Approximate values from a learned model for real and hypothetical materials.

A (10-16)-oriented surface of Mg<sub>6</sub>Zn<sub>2</sub>CuO<sub>9</sub> (space group #164) was studied in ML-r2SCAN meta-GGA, where its ionization potential equals 4.2 eV.

Within ML-r2SCAN meta-GGA, a (01-12)-oriented surface of YIrH<sub>6</sub> (space group #166) is found to have an ionization potential of 6.3 eV.

Within ML-r2SCAN meta-GGA, the (001) surface of CsRa7Zr7FeO23 (space group P2/m) is found to have an ionization potential of 3.3 eV.

The (100) surface of ZnIn2S4 (space group I-4) was studied in ML-r²SCAN+rVV10, where its ionization potential equals 6.5 eV.